Surrogate-model predictions

LiPd (10-10)/PtSn (10-11)
functional: ML-estimated r²SCAN+rVV10
separation work: 2.66 J/m²